Estimated by a model fitted to DFT

LaZn(110) on a WC(10-11) substrate
functional: ML-predicted r2SCAN+rVV10
work of separation: 3.11 J/m²

Im-3m Mo(110) on Pnma Ca2Si(001)
functional: ML-predicted r2SCAN+rVV10
remark: this method failed a lab check: work of separation
work of separation: 2.3 J/m²